# Approximate values from a learned model (not first-principles results)

[ML-r2SCAN with spin–orbit coupling] monoclinic CsRb₈P₇O₁₈ [No. 8]: valence spin splitting = 0.02 meV
[ML-r2SCAN with spin–orbit coupling] tetragonal AuInAl₂Se₄ [No. 82]: valence spin splitting coefficient α = 0.3202 eV Å
[ML-r2SCAN meta-GGA] tetragonal CeRu₂Sb₂ [No. 139]: elastic constant (C12) = 87 GPa
[ML-r2SCAN and HSE06] trigonal CaMgB₂PtO₇ [No. 150]: strongest infrared line = 1133 cm-1